Surrogate-model predictions

At the surrogate r²SCAN+rVV10 level, P63/mmc PtSn(10-10) on Pnma BaCO3(001) (remark: this method failed a lab check: work of separation) shows a W_sep of 0.63 J/m2.
At the surrogate r²SCAN+rVV10 level, P-3m1 La2O3(0001) grown on P6_3/mmc CaIn2P2(0001) shows a W_sep of 0.88 J/m2.
At the surrogate r²SCAN+rVV10 level, P6/mmm YGa2(10-11) grown on Pm-3m FeRh(100) shows a W_sep of 3.03 J/m2.
According to surrogate r²SCAN+rVV10, I-42d CuGaS2(110) grown on Ama2 Sr2GeSe4(100) has a W_sep of 0.7 J/m2.
At the surrogate r²SCAN+rVV10 level, Cmc21 MoP2(111) on R-3m PtCoO2(0001) shows a W_sep of 5.02 J/m2.
At the surrogate r²SCAN+rVV10 level, Pnma NiGe(001) grown on F-43m InSb(100) (remark: this method failed a lab check: work of separation) shows a W_sep of 1.2 J/m2.
At the surrogate r²SCAN+rVV10 level, I4/mcm Ni2B(110) grown on P6_3/mmc Sc2O2S(0001) (remark: this method failed a lab check: work of separation) shows a W_sep of 1.36 J/m2.
According to surrogate r²SCAN+rVV10, Fm-3m Au(110) grown on Im-3m Nb(111) has a W_sep of 4.16 J/m2.
According to surrogate r²SCAN+rVV10, Fm-3m Pb(100) grown on Pnnm CrB4(101) has a W_sep of 1.5 J/m2.
At the surrogate r²SCAN+rVV10 level, C2/m TaAs2(10-1) on Im-3m Nb(100) shows a W_sep of 3.41 J/m2.
At the surrogate r²SCAN+rVV10 level, P6_3/mmc Ti3Al(0001) grown on Fm-3m Co(100) shows a W_sep of 5.22 J/m2.
According to surrogate r²SCAN+rVV10, the interface between Fe(110) and PtSi(111) (MnP type) (remark: this method has passed no lab check, and failed one on pairs that react) has a W_sep of 3.5 J/m2.
At the surrogate r²SCAN+rVV10 level, P4/nmm Ba2OTe(001) grown on I4mm BaSrTi2O6(110) [perovskite (100)] shows a W_sep of 0.6 J/m2.
According to surrogate r²SCAN+rVV10, Fm-3m HfN(100) on P-6m2 ZrTe(10-10) has a W_sep of 1.19 J/m2.
According to surrogate r²SCAN+rVV10, P6_3/mcm Zr5Al3C(0001) grown on P-3m1 BaMg2Bi2(0001) (remark: this method failed a lab check: work of separation) has a W_sep of 2.36 J/m2.
According to surrogate r²SCAN+rVV10, R-3m PtTe(0001) grown on P-6m2 TaN(11-20) has a W_sep of 1.66 J/m2.
According to surrogate r²SCAN+rVV10, R-3c LaCuO3(01-12) on Cmce Bi2TeO6(010) (remark: this method failed a lab check: work of separation) has a W_sep of 2.17 J/m2.
At the surrogate r²SCAN+rVV10 level, Cmcm CaPtO3(110) grown on P2/c InTaO4(110) shows a W_sep of 2.77 J/m2.
At the surrogate r²SCAN+rVV10 level, P6_3/mcm Hf5Ge3(10-11) grown on I4/mmm VNi3(101) shows a W_sep of 4.74 J/m2.
At the surrogate r²SCAN+rVV10 level, Fm-3m LaH2(110) grown on R-3m Ba3V2O8(0001) (remark: this method failed a lab check: work of separation) shows a W_sep of 0.63 J/m2.
At the surrogate r²SCAN+rVV10 level, Pm-3m ScRh3(100) grown on P6_3/mmc BN(0001) (remark: this method failed a lab check: work of separation) shows a W_sep of 0.86 J/m2.
At the surrogate r²SCAN+rVV10 level, Fm-3m Co2MnSi(111) grown on R-3m KErS2(0001) (remark: this method failed a lab check: work of separation) shows a W_sep of 0.49 J/m2.
At the surrogate r²SCAN+rVV10 level, F-43m ZnS(100) on R-3 MnTiO3(01-12) shows a W_sep of 1.27 J/m2.
According to surrogate r²SCAN+rVV10, Fm-3m ThSe(100) grown on I4/mmm ZrAl3(001) has a W_sep of 2.29 J/m2.
At the surrogate r²SCAN+rVV10 level, P6_3/mmc Zn(0001) grown on I4/mcm Co2B(101) shows a W_sep of 3.13 J/m2.
According to surrogate r²SCAN+rVV10, I4/mcm Mo5Si3(110) on Pm-3m BaSnO3(110) (remark: this method failed a lab check: work of separation) has a W_sep of 2.66 J/m2.
According to surrogate r²SCAN+rVV10, I4/mmm TiAl3(001) grown on I4/mmm Gd2BiO2(101) has a W_sep of 1.75 J/m2.
At the surrogate r²SCAN+rVV10 level, P-3m1 TiTe2(0001) on F-43m AlP(100) (remark: this method failed a lab check: work of separation) shows a W_sep of 0.37 J/m2.
At the surrogate r²SCAN+rVV10 level, I4/mcm Mo5Si3(110) grown on P6_3/mmc Cr2AlC(0001) shows a W_sep of 5.14 J/m2.
According to surrogate r²SCAN+rVV10, the interface between Al(111) and BaO(110) (rock salt type) (remark: this method failed a lab check: a work of adhesion's change between two substrates) has a W_sep of 1.44 J/m2.
At the surrogate r²SCAN+rVV10 level, the interface between Os(0001) and MgB-terminated MgB2(10−14) (aluminium diboride type) (remark: this method has passed no lab check, and failed one on pairs that react) shows a W_sep of 3.43 J/m2.
At the surrogate r²SCAN+rVV10 level, P4/mbm V3B2(100) grown on Im-3m Na(100) shows a W_sep of 1.55 J/m2.